# Output of a DFT surrogate (not calculations)

ScFeO₃(112̄1) surface (P6₃cm, #185)
functional: ML-r²SCAN
E_surf: 1.2 J m-2

Ni₄Cu₄GaAl₇(001) surface (P2₁, #4)
functional: ML-r²SCAN
E_surf: 1.6 J m-2

CsAcSnSe3 (P21/m), (10-2) surface
functional: ML-r2SCAN+rVV10
E_surf: 0.3 J m-2

RaSnSb₂(110) surface (I4/mcm, #140)
functional: ML-r2SCAN+rVV10
E_surf: 0.6 J m-2